Estimated by a model fitted to DFT

Crystal & Method & Remark & Separation work [J/m²] \\
\hline
Im-3m Fe(110) on Fm-3m Rb2O(100) & surrogate r²SCAN+rVV10 & this method failed a lab check: work of separation & 0.58 \\
orthorhombic LaAsTe(001) on tetragonal XeF2(101) & surrogate r²SCAN+rVV10 & - & 2.59 \\
cubic BaTe(100) on tetragonal BaS3(001) & surrogate r²SCAN+rVV10 & - & 0.36 \\
Fm-3m Ir(111) on Pnma PtSi(101) & surrogate r²SCAN+rVV10 & - & 3.83 \\